Approximate values from a learned model for materials that may not exist (not simulated directly).

monoclinic Na2ZrO3 (sodium metazirconate) in C2/c, #15, V_Zr center / ML-HSE06 (remark: further charges may be stable) / transition level above valence band (+1/0): 1.25 eV
monoclinic SrSnAs2 in P2_1/c, #14, Sn_i center / ML-r2SCAN with HSE06 band edges (remark: further charges may be stable) / transition level above valence band (+1/0): 0.69 eV
tetragonal Sr2ZnMoO6 in I4/m, #87, Gd_Zn center / ML-r2SCAN with HSE06 band edges (remark: further charges may be stable; 4f levels left out) / transition level above valence band (+1/0): 3.23 eV
rhombohedral Sr3WO6 (tristrontium tungstate) in R-3, #148, Sm_Sr center / ML-HSE06 (remark: further charges may be stable; 4f levels left out) / transition level above valence band (+1/0): 3.88 eV
AgZn2AlO4 in I-42m, Mg on Zn's site / ML-DD-RSH-CAM (remark: further charges may be stable) / transition level above valence band (+1/0): 0.74 eV
tetragonal Mg4Al2Te7 in P4_2/mmc, #131, Mg_i center / ML-r2SCAN with HSE06 band edges (remark: further charges may be stable) / transition level above valence band (+1/0): 2.05 eV
Ag2V4O11 in C2/m, I on O's site / ML-HSE06 (remark: further charges may be stable) / transition level above valence band (+1/0): 1.53 eV
cubic Cs2BaSiO4 in P2_13, #198, V_O center / ML-DD-RSH-CAM (remark: further charges may be stable) / transition level above valence band (+1/0): 4.46 eV
monoclinic YIn3As4 in Cm, #8, V_Y center / ML-HSE06 (remark: further charges may be stable) / transition level above valence band (+1/0): 0.67 eV
Rb7NaSi8 in Pa-3, As on Si's site / ML-r2SCAN with HSE06 band edges (remark: further charges may be stable) / transition level above valence band (+1/0): 1.30 eV
tetragonal SnO2 (stannic oxide) in P4_2/mnm, #136, Cl_O center / ML-r2SCAN with HSE06 band edges (remark: further charges may be stable) / transition level above valence band (+1/0): 2.81 eV
rhombohedral BiSiS3 in R-3, #148, Bi_S center / ML-HSE06 (remark: further charges may be stable) / transition level above valence band (+1/0): 0.73 eV
Na2In2Se3S in C2, S on Se's site / ML-r2SCAN+rVV10 with HSE06 band edges (remark: further charges may be stable) / transition level above valence band (+1/0): 0.07 eV
triclinic SrWON2 in P1, #1, C_N center / ML-r2SCAN with HSE06 band edges (remark: further charges may be stable) / transition level above valence band (+1/0): 0.07 eV
hexagonal Sr4Ta2O9 in P6_3/m, #176, W_Ta center / ML-r2SCAN with HSE06 band edges (remark: further charges may be stable) / transition level above valence band (+1/0): 4.16 eV
orthorhombic CaMnSnO4 in Pmc2_1, #26, F_O center / ML-r2SCAN+rVV10 with HSE06 band edges (remark: further charges may be stable) / transition level above valence band (+1/0): 2.44 eV
tetragonal AgIn2PSe2 in I-4m2, #119, Sn_i center / ML-HSE06 (remark: further charges may be stable) / transition level above valence band (+1/0): 0.80 eV
tetragonal Fr3Sr2F7 in I4/mmm, #139, In_Sr center / ML-HSE06 (remark: further charges may be stable) / transition level above valence band (+1/0): 5.54 eV
rhombohedral Cu3Rh3Se4S2 in R-3m, #166, Se_i center / ML-r2SCAN+rVV10 with HSE06 band edges (remark: further charges may be stable) / transition level above valence band (+1/0): 0.52 eV
Sc2S3 in Fddd, interstitial Li / ML-r2SCAN with HSE06 band edges (remark: further charges may be stable) / transition level above valence band (+1/0): 1.96 eV
monoclinic MgP2O6 (magnesium metaphosphate) in C2/m, #12, Se_P center / ML-HSE06 (remark: further charges may be stable) / transition level above valence band (+1/0): 3.76 eV
Hf3GeSb8O28 in P21, O vacancy / ML-r2SCAN with HSE06 band edges (remark: further charges may be stable) / transition level above valence band (+1/0): 2.49 eV
triclinic NbS3 (niobium trisulfide) in P-1, #2, N_S center / ML-r2SCAN+rVV10 with HSE06 band edges (remark: further charges may be stable) / transition level above valence band (+1/0): 0.45 eV
triclinic C13H13N5O6 in P-1, #2, V_C center / ML-r2SCAN with HSE06 band edges (remark: further charges may be stable) / transition level above valence band (+1/0): 0.29 eV